At the ML-DFT-r2SCAN level, Ra4Mn3O10 (Cmce) shows a magnetisation of 0.002 T. At the ML-DFT-r2SCAN level, the barium ruthenium iridium oxide Ba2RuIrO6 (Fm-3m) shows a magnetisation of 0.232 T. At the ML-r2SCAN+U level, ThNi6As6WO20 (P-1) shows a magnetisation of 0.015 T. At the ML-r2SCAN+rVV10 level, TiV3Co2Si6W4 (Fm-3m) shows a magnetisation of 0.018 T. At the ML-r2SCAN+U level, K2Co(SO3)2 (C2/m) shows a magnetisation of 0.008 T. At the ML-DFT-r2SCAN level, MnNiRhPt (Pmmm) shows a magnetisation of 1.019 T. According to ML-r2SCAN+U, the rubidium cobalt vanadium oxide Rb2CoV2O7 (Pnma) has a magnetisation of 0.018 T. According to ML-DFT-r2SCAN, MoFeSn intermetallic (P-62m) has a magnetisation of 0.000 T.